Y2O2Se (P-3m1)
functional: ML-r²SCAN and HSE06
electronic polarizability αe: 11.6 Å³ per formula unit